These calculated values have been blurred a little, so none is exact

{"compound": "monoclinic HfO2", "space_group": "P2_1/c", "system": "Ca_Hf-Si_Hf associate", "method": "approximate hybrid DFT (HSE06)", "remark": "the host may rearrange around Ca_Hf–Si_Hf(+1); a lower state of Ca_Hf–Si_Hf(+1) may be missing; the host may rearrange around Ca_Hf–Si_Hf(0)", "(1+/0) thermodynamic transition level above the valence band edge [eV]": 0.6}
{"compound": "cubic BAs", "space_group": "F-43m", "system": "As on B's site next to Si on B's site", "method": "approximate hybrid DFT (HSE06)", "E_b for neutral defects (energy cost of separating the pair) [eV]": -0.05}
{"compound": "α-quartz SiO2", "space_group": "P3221", "system": "Ga on Si's site next to Ga on Si's site", "method": "approximate hybrid DFT (HSE06)", "remark": "the host may rearrange around Ga_Si–Ga_Si(+1)", "E_b for (Ga_Si-Ga_Si)^{1+} formed from Ga_Si^{0} + Ga_Si^{1+} (energy cost of separating the pair) [eV]": 1.13}
{"compound": "C", "space_group": "Fd-3m", "system": "S on C's site next to interstitial H", "method": "approximate hybrid DFT (HSE06)", "(1+/0) thermodynamic transition level above the valence band edge [eV]": 4.07}
{"compound": "alpha-Al2O3", "space_group": "R-3c", "system": "Ge_Al-Zn_Al associate", "method": "approximate hybrid DFT (HSE06)", "remark": "some electrons of Ge_Al–Zn_Al(-4) may be the host's own; Ge_Al–Zn_Al(-4) may not be converged", "(2-/4-) thermodynamic transition level above the valence band edge [eV]": 8.34}
{"compound": "beta-Ga2O3", "space_group": "C2/m", "system": "Al_Ga-N_O associate", "method": "approximate hybrid DFT (HSE06)", "E_b for (Al_Ga-N_O)^{1+} formed from Al_Ga^{0} + N_O^{1+} (energy cost of separating the pair) [eV]": -0.42}
{"compound": "zinc-blende BN", "system": "diffusion of the As_N-V_N complex, singly positive", "method": "approximate DFT (r2SCAN)", "three-dimensional migration energy [eV]": 7.45}
{"compound": "LaAlO3", "space_group": "R-3c", "system": "Zr migration by the interstitial mechanism, rhombohedral, charge +2, unpaired electrons: 2", "method": "approximate DFT (r2SCAN)", "remark": "In HSE06 the form with 0 unpaired electrons is 0.20 eV lower, and its own barrier is 2.22 eV", "three-dimensional migration energy [eV]": 1.66}
{"compound": "4H-SiC", "system": "F_C-O_i associate", "method": "approximate hybrid DFT (HSE06)", "E_b for Fermi energy at the valence band edge (energy cost of separating the pair) [eV]": 2.57}
{"compound": "B1 MgO", "system": "N_O-V_Mg associate", "method": "approximate hybrid DFT (HSE06)", "remark": "N_O–v_Mg can rearrange into a lower defect", "E_b for (N_O-V_Mg)^{2-} formed from N_O^{0} + V_Mg^{2-} (energy cost of separating the pair) [eV]": 0.28}
{"compound": "ordered Hf0.5Zr0.5O2", "space_group": "Pc", "system": "N_O-Ta_Hf associate, an ordered alloy", "method": "approximate hybrid DFT (HSE06)", "E_b for Fermi energy at mid-gap (energy cost of separating the pair) [eV]": 0.96}
{"compound": "wurtzite AlN", "system": "Zn_Al-V_Al associate", "method": "approximate hybrid DFT (HSE06)", "remark": "Zn_Al–v_Al(-4) may not be converged; Zn_Al–v_Al can rearrange into a lower defect", "(3-/4-) thermodynamic transition level above the valence band edge [eV]": 3.45}
{"compound": "α-GaN", "system": "B_Ga-Be_i associate", "method": "approximate hybrid DFT (HSE06)", "E_b for (B_Ga-Be_i)^{0} formed from B_Ga^{0} + Be_i^{2+} + 2 e⁻ (energy cost of separating the pair) [eV]": 1.78}
{"compound": "zinc-blende Si0.5Ge0.5", "system": "As_Si-P_Si associate, an ordered alloy", "method": "approximate hybrid DFT (HSE06)", "remark": "As_Si–P_Si(+1) can rearrange into a lower defect; As_Si–P_Si can rearrange into a lower defect", "(2+/1+) thermodynamic transition level above the valence band edge [eV]": 0.8}
{"compound": "anatase (TiO2)", "system": "N_O-Y_Ti associate", "method": "approximate hybrid DFT (HSE06)", "remark": "N_O–Y_Ti(+4) has rearranged away from the named sites; N_O–Y_Ti(+4) may not be converged; the host may rearrange around N_O–Y_Ti(+4)", "(4+/1+) thermodynamic transition level above the valence band edge [eV]": 2.06}
{"compound": "diamond cubic Si", "space_group": "Fd-3m", "system": "Zn_Si-Zn_Si associate", "method": "approximate hybrid DFT (HSE06)", "E_b for (Zn_Si-Zn_Si)^{1-} formed from Zn_Si^{1-} + Zn_Si^{0} (energy cost of separating the pair) [eV]": 1.24}
{"compound": "rutile GeO2", "system": "interstitial S diffusion, net charge 0", "method": "approximate DFT (r2SCAN)", "migration barrier E_m in the [0 0 1] direction [eV]": 0.93}
{"compound": "beta-Si3N4", "space_group": "P6_3/m", "system": "Ge_Si-Si_N associate", "method": "approximate hybrid DFT (HSE06)", "remark": "Ge_Si–Si_N(+1) can rearrange into a lower defect; the host may rearrange around Ge_Si–Si_N(+1); Ge_Si–Si_N can rearrange into a lower defect", "(2+/1+) thermodynamic transition level above the valence band edge [eV]": 1.22}
{"compound": "C-type Y2O3", "system": "Ge_Y-Ge_Y associate", "method": "approximate hybrid DFT (HSE06)", "remark": "some electrons of Ge_Y–Ge_Y(-4) may be the host's own; the host may rearrange around Ge_Y–Ge_Y(-4)", "(2-/4-) thermodynamic transition level above the valence band edge [eV]": 5.34}
{"compound": "zinc-blende GaAs", "system": "diffusion of the N_As-V_As complex, singly negative", "method": "approximate DFT (r2SCAN)", "remark": "The lowest form's or the saddle's largest moves, in the smaller cell and then in HSE06, add up to over 0.8 Å, so HSE06's value is less sure", "three-dimensional migration energy [eV]": 2.02}
{"compound": "monoclinic ZrO2", "space_group": "P21/c", "system": "F on O's site next to interstitial H", "method": "approximate hybrid DFT (HSE06)", "(2+/0) thermodynamic transition level above the valence band edge [eV]": 3.74}
{"compound": "2H-MoS2", "system": "Nb_Mo-P_S associate", "method": "approximate hybrid DFT (HSE06)", "E_b for neutral defects (energy cost of separating the pair) [eV]": -0.8}
{"compound": "bixbyite In2O3", "space_group": "Ia-3", "system": "N_O-Si_In associate", "method": "approximate hybrid DFT (HSE06)", "E_b for Fermi energy at the conduction band edge (energy cost of separating the pair) [eV]": 0.52}
{"compound": "diamond-cubic Ge", "system": "Ga_Ge-In_Ge associate", "method": "approximate hybrid DFT (HSE06)", "(1-/2-) thermodynamic transition level above the valence band edge [eV]": 0.28}